Surrogate-model predictions

We ran estimated HSE06 hybrid DFT on N on O's site next to a vacancy of Hf in HfO2 [Pca21] (remark: shallow levels aren't counted) and found that its transition level ε(-/3-) measured down from the CBM is 3.13 eV.
We ran ML-HSE06 hybrid DFT on a complex of Ni at an interstitial site and a Si interstitial in diamond cubic Si (remark: shallow levels aren't counted) and found that its transition level ε(0/-) measured down from the CBM is 0.1 eV.